Estimated by a model fitted to DFT

Q: What does ML-estimated r2SCAN+rVV10 give for Co<sub>2</sub>FeAl(100) grown on Cr(110)?
A: The work of separation is 4.48 J/m2.

Q: What does ML-estimated r2SCAN+rVV10 give for I4/mmm MoSi2(110) on Pm-3m TiTc(110)?
A: The work of separation is 4.91 J/m2.

Q: What does ML-estimated r2SCAN+rVV10 give for MnPt(001) grown on Si(111) (remark: this method failed a lab check: work of separation)?
A: The work of separation is 3.35 J/m2.

Q: What does ML-estimated r2SCAN+rVV10 give for CuAu(001) grown on BaMoO<sub>3</sub>(110)?
A: The work of separation is 1.46 J/m2.

Q: What does ML-estimated r2SCAN+rVV10 give for Fe<sub>3</sub>O<sub>4</sub>(100) grown on VTc(100)?
A: The work of separation is 4.38 J/m2.

Task: estimate the ML-estimated r2SCAN+rVV10 result for ZrCl<sub>2</sub>(0001) grown on Ba<sub>5</sub>Ta<sub>4</sub>O<sub>15</sub>(0001).
Answer: work of separation 0.22 J/m2

Q: What does ML-estimated r2SCAN+rVV10 give for Ca<sub>2</sub>Al<sub>2</sub>O<sub>5</sub>(010) grown on RuAs<sub>2</sub>(010)?
A: The work of separation is 1.19 J/m2.

Task: estimate the ML-estimated r2SCAN+rVV10 result for Sb<sub>2</sub>Te(0001) grown on Mo(100).
Answer: work of separation 3.04 J/m2

Task: estimate the ML-estimated r2SCAN+rVV10 result for CrN(100) grown on Ba<sub>3</sub>In<sub>2</sub>O<sub>6</sub>(001).
Answer: work of separation 1.39 J/m2

Q: What does ML-estimated r2SCAN+rVV10 give for PdTe<sub>2</sub>(0001) grown on Th(110)?
A: The work of separation is 2.54 J/m2.

Task: estimate the ML-estimated r2SCAN+rVV10 result for R3m InSe(0001) on F-43m LiZnN(100).
Answer: work of separation 0.46 J/m2

Task: estimate the ML-estimated r2SCAN+rVV10 result for Be(0001) grown on NiF<sub>2</sub>(100) (remark: this method failed a lab check: work of separation).
Answer: work of separation 0.66 J/m2

Q: What does ML-estimated r2SCAN+rVV10 give for bcc W(110) grown on Cr<sub>5</sub>B<sub>3</sub>(101)?
A: The work of separation is 5.91 J/m2.

Q: What does ML-estimated r2SCAN+rVV10 give for Mo<sub>2</sub>N(101) grown on La<sub>2</sub>BiO<sub>2</sub>(101)?
A: The work of separation is 2.58 J/m2.

Q: What does ML-estimated r2SCAN+rVV10 give for PdTe(0001) grown on Y<sub>3</sub>TaO<sub>7</sub>(110) (remark: this method failed a lab check: work of separation)?
A: The work of separation is 0.91 J/m2.

Task: estimate the ML-estimated r2SCAN+rVV10 result for Sc<sub>3</sub>InN(100) grown on Pt<sub>2</sub>Si(100).
Answer: work of separation 3.34 J/m2

Q: What does ML-estimated r2SCAN+rVV10 give for AuSn(10-11) grown on Ac(111)?
A: The work of separation is 2.48 J/m2.

Q: What does ML-estimated r2SCAN+rVV10 give for Zr<sub>9</sub>S<sub>2</sub>(001) grown on Sr<sub>4</sub>As<sub>2</sub>O(001) (remark: this method failed a lab check: work of separation)?
A: The work of separation is 1.65 J/m2.

Task: estimate the ML-estimated r2SCAN+rVV10 result for AuSn(10-11) grown on LiI(100) (remark: this method failed a lab check: work of separation).
Answer: work of separation 0.41 J/m2

Q: What does ML-estimated r2SCAN+rVV10 give for Zr<sub>2</sub>Ni(110) grown on Sc<sub>5</sub>Ge<sub>3</sub>(0001)?
A: The work of separation is 2.72 J/m2.

Task: estimate the ML-estimated r2SCAN+rVV10 result for ZrSi<sub>2</sub>(010) grown on Ta<sub>2</sub>Se<sub>3</sub>(10-1).
Answer: work of separation 1.79 J/m2

Task: estimate the ML-estimated r2SCAN+rVV10 result for NbIr<sub>3</sub>(110) grown on Ag<sub>3</sub>PS<sub>4</sub>(100) (remark: this method failed a lab check: work of separation).
Answer: work of separation 2.52 J/m2

Q: What does ML-estimated r2SCAN+rVV10 give for Ga(001) grown on ZnGeO<sub>3</sub>(0001) (remark: this method failed a lab check: work of separation)?
A: The work of separation is 0.83 J/m2.

Q: What does ML-estimated r2SCAN+rVV10 give for Fm-3m Ag(100) on Cmcm YGe3(001)?
A: The work of separation is 1.81 J/m2.

Task: estimate the ML-estimated r2SCAN+rVV10 result for PdSi(011) covered by Pd(111) (remark: this method has passed no lab check, and failed one on pairs that react).
Answer: work of separation 3.79 J/m2

Q: What does ML-estimated r2SCAN+rVV10 give for Pm-3m Sc3InN(110) on Pm-3m LuMg(100)?
A: The work of separation is 2.16 J/m2.

Task: estimate the ML-estimated r2SCAN+rVV10 result for CoF<sub>2</sub>(101) grown on BeAl<sub>2</sub>O<sub>4</sub>(100).
Answer: work of separation 1.78 J/m2

Q: What does ML-estimated r2SCAN+rVV10 give for C2/m BaBiO3(111) on Pn-3m Cu2O(110)?
A: The work of separation is 1.53 J/m2.

Task: estimate the ML-estimated r2SCAN+rVV10 result for Cu<sub>2</sub>O(111) grown on NiPS<sub>3</sub>(001).
Answer: work of separation 0.49 J/m2

Task: estimate the ML-estimated r2SCAN+rVV10 result for TiAl(001) grown on Nb<sub>21</sub>S<sub>8</sub>(110).
Answer: work of separation 3.95 J/m2

Q: What does ML-estimated r2SCAN+rVV10 give for YCu<sub>5</sub>(10-10) grown on bcc W(110)?
A: The work of separation is 3.41 J/m2.

Task: estimate the ML-estimated r2SCAN+rVV10 result for TaRu(101) grown on TiSi(001).
Answer: work of separation 3.68 J/m2